These calculated values have been blurred a little, so none is exact

Calculations on a pair made of Mg incorporated on the Hf sublattice and an O-site vacancy in o-HfO2 in Pca2_1, No. 29 with approximate HSE06 yield a pair binding energy (Mg_Hf^{2-} + V_O^{2+} ⇌ (Mg_Hf-V_O)^{0}, energy cost of separating the pair) of 1.43 eV.
With approximate HSE06, we obtain for W diffusing interstitially in ordered Hf0.5Zr0.5O2 in Pc, No. 7 (ordered ferroelectric, net charge +6) (remark: r2SCAN's barrier changed by -1.08 eV from the smaller supercell to the larger, so it may not be converged in the cell's size; In r2SCAN a form with the displaced host atom further from the guest, or the host further rearranged, lies up to 0.8 eV below the lowest compact form; The r2SCAN search in 96 sites also met a path whose top is at only about 2.0 eV) a migration energy barrier along the [0 0 1] direction of 3.26 eV.
With approximate HSE06, we obtain for a pair made of Se incorporated on the As sublattice and Te incorporated on the As sublattice in GaAs a pair binding energy (EF at the CBM, energy cost of separating the pair) of -0.42 eV.
With approximate r²SCAN, we obtain for Ca diffusing interstitially in SiC in F-43m, No. 216 (3C, doubly positive) an energy barrier for three-dimensional migration of 1.36 eV.
Calculations on a pair made of a Ga-site vacancy and an O-site vacancy in ZnGaInO4 in P2/m, No. 10 (an ordered alloy) with approximate HSE06 (remark: the host may rearrange around v_Ga–v_O(+2); a lower state of v_Ga–v_O(+2) may be missing) yield a transition level (2+/0) above Ev of 0.53 eV.
With approximate HSE06, we obtain for a pair made of Ga incorporated on the Al sublattice and Y incorporated on the Al sublattice in AlN (remark: at or just beyond a band edge in HSE06) an acceptor level (0/-) above Ev of 5.61 eV.
Calculations on O on F's site next to interstitial H in CaF2 in Fm-3m with approximate HSE06 yield a donor level (+/0) above Ev of 1.91 eV.
Calculations on a pair made of C incorporated on the Si sublattice and interstitial O in low quartz (SiO2) with approximate HSE06 yield a donor level (+/0) above Ev of 1.88 eV.